formula & symmetry & system & theory & remark & result \\
\hline
SrGeP$_{2}$ & I$\bar{4}$2d, no. 122 & - & ML-HSE06 hybrid DFT & - & energy of formation -0.6 eV per atom \\
Cu$_{4}$MnSe$_{4}$ (0001) & R$\bar{3}$m, no. 166 & - & ML-r2SCAN meta-GGA & - & surface energy 0.2 J/m² \\
WIrP8 & P-31c & - & ML-r2SCAN meta-GGA & - & bulk modulus 169 GPa \\
Hf$_{3}$Pd$_{3}$GeAl$_{2}$ & P$\bar{6}$2m, no. 189 & - & ML-r2SCAN meta-GGA & - & predicted band gap 0.0 eV \\
AgVO3 & Cm & Sr on Ag's site & ML-HSE06 hybrid DFT & further charges may be stable & transition level above valence band (+1/0) 2.1 eV \\
MgTa$_{6}$MnSb$_{12}$O$_{48}$ & P$\bar{4}$2$_{1}$m, no. 113 & - & ML-HSE06 hybrid DFT & - & electronic permittivity 4.2 \\
Sc(BrO$_{3}$)$_{3}$·2H$_{2}$O & P$\bar{1}$, no. 2 & - & ML-r2SCAN+rVV10 & - & mean electron mass 4 electron masses \\
film of fluorite CaF$_{2}$(110) on cubic MgAl$_{2}$O$_{4}$(110) & - & - & ML-r2SCAN+rVV10 with HSE06 band edges & - & valence offset (film less substrate) -2.4 eV \\
ordered Sn$_{0.5}$Ge$_{0.5}$O$_{2}$ & F$\bar{4}$3m, no. 216 & carbon dopant on an oxygen site & ML-HSE06 hybrid DFT & further charges may be stable & transition level above valence band (0/-1) 3.9 eV \\
Co$_{3}$Sn$_{2}$Se$_{2}$ & R$\bar{3}$m, no. 166 & neutral cobalt vacancy, μ_Co at the Co-rich limit & ML-r2SCAN meta-GGA & - & defect formation energy 0.3 eV \\
Ba$_{14}$In$_{2}$Ga$_{7}$Bi$_{8}$Sb$_{8}$ & P4mm, no. 99 & - & ML-r2SCAN+rVV10 & - & plasma frequency 2.1 eV \\
a-Hf-Zr-Ti-O (cation ratio Hf:Zr:Ti = 74:17:9) & - & - & ML-r2SCAN+rVV10 & a learned potential made the glass & density 8.4 g/cm³ \\